Estimates for ideal, clean interfaces

ML-r2SCAN+rVV10 run on HfN (001)–Pt3Sn (111) interface (remark: this method has passed no lab check, and failed one on pairs that react) finished: work of separation W_sep = 3.41 J/m²
ML-r2SCAN+rVV10 run on Immm K2PtS2 (011) covered by Pnma Pt3Ge2 (001) (remark: this method failed a lab check: work of separation) finished: work of separation W_sep = 0.62 J/m²
ML-r2SCAN+rVV10 run on Pm-3m ScAl3 (111) covered by Imma BaAg2 (011) finished: work of separation W_sep = 1.47 J/m²
ML-r2SCAN+rVV10 run on I4/mmm Gd2BiO2(001) on P-3m1 AgScSe2(10-14) (remark: this method failed a lab check: work of separation) finished: work of separation W_sep = 2.11 J/m²
ML-r2SCAN+rVV10 run on I4_1/amd TiO2 (112) covered by P6_3/mmc Lu (10-10) (remark: this method failed a lab check: work of separation) finished: work of separation W_sep = 2.9 J/m²
ML-r2SCAN+rVV10 run on Pbca PdS2 (001) covered by P6_3/mmc Re (10-10) (remark: this method failed a lab check: work of separation) finished: work of separation W_sep = 2.41 J/m²
ML-r2SCAN+rVV10 run on Immm Na2PtO2 (011) covered by P6_3/mmc LiO (0001) finished: work of separation W_sep = 1.84 J/m²
ML-r2SCAN+rVV10 run on P4/mmm CoPt (100) covered by P-3m1 TiTe2 (0001) finished: work of separation W_sep = 1.49 J/m²
ML-r2SCAN+rVV10 run on P-6m2 WN (0001) covered by Fm-3m VH2 (111) finished: work of separation W_sep = 5.18 J/m²
ML-r2SCAN+rVV10 run on Pm-3m PrB6 (111) covered by Fd-3m YNi2 (111) finished: work of separation W_sep = 2.64 J/m²
ML-r2SCAN+rVV10 run on LaGaO3 (100)–Re (0001) interface (remark: this method failed a lab check: a work of adhesion's change between two substrates) finished: work of separation W_sep = 1.76 J/m²
ML-r2SCAN+rVV10 run on P6_3/mmc SrAgP (0001) covered by R-3c Ga2O3 (0001) finished: work of separation W_sep = 1.64 J/m²
ML-r2SCAN+rVV10 run on CuZn(110) on AlF3(11−20) (rhombohedral trifluoride structure) (remark: this method failed a lab check: a work of adhesion's change between two substrates) finished: work of separation W_sep = 0.27 J/m²
ML-r2SCAN+rVV10 run on F-43m GaSb (110) covered by Immm Ti3B4 (001) (remark: this method failed a lab check: work of separation) finished: work of separation W_sep = 2.15 J/m²
ML-r2SCAN+rVV10 run on P4_12_12 SiO2 (001) covered by I4/mcm Mo5Si3 (110) (remark: this method failed a lab check: work of separation) finished: work of separation W_sep = 2.23 J/m²
ML-r2SCAN+rVV10 run on Cmcm Pd3S (001) covered by P6_3/mmc V2GaC (0001) finished: work of separation W_sep = 4.06 J/m²
ML-r2SCAN+rVV10 run on Pnma SrCaGe (001) covered by R-3c Zr3O (0001) (remark: this method failed a lab check: work of separation) finished: work of separation W_sep = 1.72 J/m²
ML-r2SCAN+rVV10 run on P2_1/m ZrS3 (001) covered by Pnma MoO3 (100) finished: work of separation W_sep = 0.21 J/m²
ML-r2SCAN+rVV10 run on I4/mmm Ca4As2O(001) on I213 Hg3S2Cl2(100) finished: work of separation W_sep = 1.36 J/m²
ML-r2SCAN+rVV10 run on Fe(110) on Y2O3(110) (bixbyite structure) (remark: this method failed a lab check: a work of adhesion's change between two substrates) finished: work of separation W_sep = 1.23 J/m²
ML-r2SCAN+rVV10 run on Pm-3m CsBr (110) covered by P6/mmm YCu5 (11-21) (remark: this method failed a lab check: work of separation) finished: work of separation W_sep = 0.53 J/m²
ML-r2SCAN+rVV10 run on P4/mmm NbRu (101) covered by Fm-3m Co2MnSn (100) finished: work of separation W_sep = 4.67 J/m²
ML-r2SCAN+rVV10 run on P6_3mc CuI (10-10) covered by P4_2/mnm IrO2 (101) (remark: this method failed a lab check: work of separation) finished: work of separation W_sep = 0.75 J/m²
ML-r2SCAN+rVV10 run on Pm-3m HfRu(100) on Cmc21 Si2N2O(110) (remark: this method failed a lab check: work of separation) finished: work of separation W_sep = 3.03 J/m²
ML-r2SCAN+rVV10 run on Fd-3m PrPt2 (100) covered by Pm-3m VTc (100) finished: work of separation W_sep = 3.91 J/m²
ML-r2SCAN+rVV10 run on F-43m InAs (110) covered by I-42m Cu2HgSiTe4 (110) finished: work of separation W_sep = 0.69 J/m²
ML-r2SCAN+rVV10 run on I4/mmm Sr4P2O (001) covered by P-6m2 InSe (0001) finished: work of separation W_sep = 0.45 J/m²
ML-r2SCAN+rVV10 run on Pmc2_1 InGaN2 (100) [wurtzite (11-20)] covered by C2/m CoGe (001) (remark: this method failed a lab check: work of separation) finished: work of separation W_sep = 2.52 J/m²
ML-r2SCAN+rVV10 run on P-3m1 Ni2In3 (01-11) covered by Fm-3m NdSb (100) finished: work of separation W_sep = 1.22 J/m²
ML-r2SCAN+rVV10 run on Fm-3m ScS (100) covered by P4_2/n Nb3Si (100) finished: work of separation W_sep = 2.15 J/m²
ML-r2SCAN+rVV10 run on P-3m1 Ta2C (01-11) covered by Pnma PtGe (101) finished: work of separation W_sep = 3.09 J/m²
ML-r2SCAN+rVV10 run on Pnma IrSi (011) covered by P6/mmm YGa2 (0001) finished: work of separation W_sep = 3.4 J/m²